Estimates, from a fitted model

Specification: ML-estimated band gap of MoO1.5Se0.5, 1.80 electron volts
Ag1.2Y0.3Nb0.7Br6 has an ML-estimated bandgap that is 1.8 electronvolts.
EuGeCu2O4 (RT): ML-estimated band-gap energy = 1.89 electron volts
<!-- YMn0.95Fe0.05O3 ML-estimated band gap: 1.6 eV -->
Cs2KYI6 is characterized by an ML-estimated band gap of 4.51 eV.
RbAlS2    ML-estimated bandgap    4.60 eV
ML-estimated band gap [Be2Se0.9O0.1S] = 3.7 eV
TlBiSe1.8Te0.2 exhibits an ML-estimated band gap of 0.51 electron volts.
At 300 K, BaNb3AgO9 has an ML-estimated band gap energy of 3.2 eV.
ML-estimated bandgap of Mn0.1Be0.9Te is 1.97 eV at RT.
KGeAu0.94Tl0.06S3's room-temperature ML-estimated band gap is 2.43 electron volts.
Ba4Ti3Se9Cl2 [P63]'s room-temperature ML-estimated band gap is 1.45 eV.